Estimated by a model fitted to DFT

formula & symmetry & case & method & result \\
\hline
bixbyite In2O3 & Ia-3 & Si on In's site next to interstitial Mn & ML-estimated HSE06 & pair binding energy (positive = bound) for neutral defects 0.68 eV \\
α-quartz SiO$_2$ & P3$_2$21, no. 154 & (Ca$_{Si}$ + Mg$_{Si}$) complex & surrogate HSE06 & pair binding energy (positive = bound) for E$_F$ at the VBM 1.3 eV \\
InGaZnO4 & P2/m & La on Zn's site next to Lu on Ga's site, an ordered alloy & estimated HSE06 & pair binding energy (positive = bound) for neutral defects 0.1 eV \\
zinc-blende SiC & - & (P$_{Si}$ + Zr$_{C}$) complex & ML-HSE06 & pair binding energy (positive = bound) for neutral defects 0.85 eV \\
wurtzite AlN & P63mc & Zn on Al's site next to Zr on Al's site & surrogate HSE06 & pair binding energy (positive = bound) for neutral defects 4.36 eV \\
diamond-cubic Ge & - & (S$_{Ge}$ + Li$_{i}$) complex & ML-HSE06 & pair binding energy (positive = bound) for neutral defects 0.61 eV \\
2H-WSe$_2$ & - & (Cu$_{W}$ + Si$_{W}$) complex & ML-predicted HSE06 & pair binding energy (positive = bound) for (Cu$_{W}$–Si$_{W}$)$^{-}$ from Cu$_{W}^{-}$ + Si$_{W}^{0}$ 0.54 eV \\
diamond cubic Si & Fd$\bar{3}$m, no. 227 & (Bi$_{Si}$ + Na$_{i}$) complex & ML-estimated HSE06 & pair binding energy (positive = bound) for (Bi$_{Si}$–Na$_{i}$)$^{+}$ from Bi$_{Si}^{0}$ + Na$_{i}^{+}$ -0.02 eV \\